These calculated values have been blurred a little, so none is exact.

With the approximate HSE06 functional, the segregation energy (from the interior of Al0.5Ga0.5As) for Sb_As at the Al0.5Ga0.5As/GaAs(001) interface (1.56×10¹⁴ per cm²) works out to about -0.10 eV.
The hole barrier from the first layer into the second for the interface of AlAs1−xSbx (x = 0.375) with In0.25Al0.75As0.5Sb0.5, coherently strained to (001)-oriented InP, according to approximate HSE06+SOC, is about -0.11 eV.
If approximate HSE06 is used for the (Y_{Ge}–N_{O}) defect complex in hexagonal germanium oxide (remark: N_O–Y_Ge can rearrange into a lower defect), the resulting transition level below conduction band (-1/-2) is about 2.0 eV.
This section concerns the C–vacancy pair moving on the O sublattice in monoclinic zirconium oxide (charge state 0), whose top of the highest hop in which the guest moves in approximate r2SCAN is about 2.1 eV.
The entry for NbIr on 3C-SiC(001) (remark: this method failed its lab check) records the approximate r²SCAN with HSE06 band edges hole barrier as about 1.45 eV.
